1. K5SiAgGeS7 in P3: ML-r²SCAN mh 5 m_e
2. Cr2Ga4Fe5O18 in Cm: ML-r²SCAN+U and HSE06 ε∞ 5.5
3. monoclinic Sr2O(CN2) in C2/c: ML-HSE06 predicted band gap Eg 4.9 eV
4. monoclinic BaSc2Si3O10 in P2_1/m, La_Ba, in the growth regime where the defect forms most readily: ML-r²SCAN with HSE06 band edges (remark: further charges may be stable) defect formation energy E^f for a mid-gap Fermi level -0.4 eV
5. InTe(111) (Fm-3m) on top of Ca4Bi2O(001) (I4/mmm): ML-r²SCAN+rVV10 with HSE06 band edges (remark: this method failed a lab check) ΦBn 1.0 eV
6. triclinic Ba2Al6Zn3Sn7 in P-1: ML-r²SCAN formation energy per atom -0.2 eV per atom
7. SrAl2O4 in Ama2, F on O's site: ML-r²SCAN with HSE06 band edges (remark: further charges may be stable) acceptor ionization energy (0/-) 5.3 eV
8. ZnO(10-10) covered by Pd2Ge: ML-r²SCAN with HSE06 band edges (remark: this method failed a lab check) ΦBn 0.1 eV
9. pirquitasite (Ag2ZnSnS4) in I-4, Cu_Zn, in the growth regime where the defect forms most readily: ML-r²SCAN with HSE06 band edges (remark: further charges may be stable) defect formation energy E^f for a mid-gap Fermi level 0.3 eV
10. InxAl1−xP (x = 0.875)/GaSb heterostructure, coherently strained to (001)-oriented InP: ML-HSE06 with spin–orbit coupling (remark: this method failed a lab check) CBO (GaSb − In0.875Al0.125P) 0.4 eV
11. amorphous SiO2–HfO2 dielectric stack incorporating a layer of La–Sc–O with cation fractions of 50% La and 50% Sc: ML-r²SCAN (remark: a learned potential made the glass; this method failed a lab check; the HfO2 is largely crystalline) change in threshold voltage -0.42 V
12. a-Si0.55La0.35Mg0.1O1.212N0.342: ML-HSE06 (remark: a learned potential made the glass) predicted band gap including tail states 4.5 eV
13. a-As9Sb32Te59: ML-r²SCAN (remark: a learned potential made the glass) low-frequency dielectric constant 42
14. (130)-oriented orthorhombic Mg4In10Sn3P16Se surface in Pmn2_1: ML-r²SCAN+rVV10 ionization potential 5.5 eV
15. monoclinic Ba3O2Br2 in C2/m: ML-r²SCAN+rVV10 compression modulus 31 GPa
16. a-Ga9As39Sb18Te34: ML-r²SCAN with HSE06's shift (remark: a learned potential made the glass; this method failed a lab check) predicted Tauc gap 0.6 eV